ML estimates for materials that may not exist.

Compound; Symmetry; System; Theory; Remark; Result
CaNb2O4 (010) (Pbcm) on top of CaAgAs (0001) (P-62m), fit 2; -; -; ML-r2SCAN+rVV10; this method failed a lab check; separation work 2.0 J/m^2
stannite AZTS; -; antimony atom occupying a tin lattice site; ML-r2SCAN with HSE06 band edges; further charges may be stable; trap level Et − Ev (0/1+) 0.8 eV
(110) In7BAs8S32 surface; P-4; from the bulk band edges; ML-HSE06; -; VBM depth below vacuum 6.9 eV
W0.54Al0.46Ox glass; -; -; ML-r2SCAN+rVV10; a learned potential made the glass; formation energy relative to the pure elements -2.6 eV atom⁻¹
Ge0.90625Si0.09375/Sn0.125Si0.875 interface, strained to GaAs (110); -; -; ML-HSE06+SOC; this method failed a lab check; conduction band discontinuity ΔEc (positive if higher in Si0.875Sn0.125) -0.3 eV
LaPS4; I4_1/acd; calcium atom occupying a lanthanum lattice site; ML-HSE06; further charges may be stable; trap level Et − Ev (1-/0) 0.5 eV
ZnBeBN; P-3m1; -; ML-PBEsol; -; bulk resistivity at room temperature 21 μΩ·cm
CaPd6CdC; Pnnm; -; ML-r2SCAN; -; ΔHf -0.4 eV atom⁻¹
C6H16Cl4N2O4Pd; P-1; -; ML-r2SCAN+rVV10; -; estimated electronic band gap 2.1 eV
NiMgVO4; Cmcm; Ni on Mg's site; ML-DD-RSH-CAM; further charges may be stable; trap level Et − Ev (0/1+) 1.4 eV
Sr6SbAs2I3; C2/m; -; ML-r2SCAN+rVV10; -; estimated electronic band gap 1.6 eV
Ir3Ge; I4/mcm; (112) surface; ML-r2SCAN; -; work function Φ 4.9 eV
Am2Ti2Al2Cd2Sb2O17; Imma; -; ML-r2SCAN; -; modulus of rigidity 98 GPa
GaCrWO6; P-31c; -; ML-r2SCAN+U; -; mh* 6 m0
K8Cu16V7MoSe32; P1; -; ML-r2SCAN+rVV10; -; modulus of rigidity 11 GPa
AlV3O6; Ia-3; at 300 K; ML-r2SCAN+U; -; isotopically pure lattice thermal conductivity 16 W/(m K)